ML-r2SCAN on a learned potential's paths predicts that sodium vacancy hopping in monoclinic NaLi₃Hg₂O₄ (space group Pm) (ion charge: 3, path: the easiest) has an E_mig of 0.71 eV.
ML-HSE06 predicts that trigonal LiMg₂Be₈AlN₈ (space group P312) has an estimated energy band gap of 5.25 eV.
ML-r2SCAN+rVV10 predicts that rhombohedral NbBSe(011̄5) (space group R3̄m) has a work function of 4.92 eV.
ML-r2SCAN+U and HSE06 gives monoclinic Mg₂ZnNiO₄ (space group P2/m) a static dielectric constant of 12.2.